Hf₁₄N₄₁Te₄₅ glass (at.%) was studied in ML-r²SCAN with HSE06's shift (remark: a learned potential made the glass; this method failed a lab check), where its estimated E_Tauc equals 1.3 eV. the Ca₂H₃F(011̄1) surface (space group #164) (from the bulk band edges) was studied in ML-r2SCAN, where its valence band maximum below the vacuum level equals 3.7 eV. Al₅MgZr₂ (space group #55) was studied in ML-r2SCAN, where its bulk modulus K equals 102 GPa. Cd₂MgCs₆Te₆Se₆ (space group #1) was studied in ML-r²SCAN and r²SCAN+rVV10, where its optical permittivity ε_opt equals 5.3. (SiO₂)₀.₄₄₁(TiO₂)₀.₄₂₉(Nb₂O₅)₀.₁₃ glass was studied in ML-r²SCAN+rVV10 (remark: a learned potential made the glass), where its density (d) equals 3.3 g/cc. Ga₂₁In₁₂Ge₁₂Se₅₅ glass (at.%) was studied in ML-r²SCAN+rVV10 (remark: a learned potential made the glass), where its density (d) equals 5.0 g/cc. One vanadium and one tantalum atom with their lattice sites swapped in MoVAlTa₂Zr (space group #12) (charge: 0) was studied in ML-r2SCAN, where its swap energy ΔE_swap for two nearby atoms equals -0.1 eV. Within ML-r2SCAN, LaNb9Al6Ni (space group I4mm) is found to have an estimated E_gap of 0.0 eV.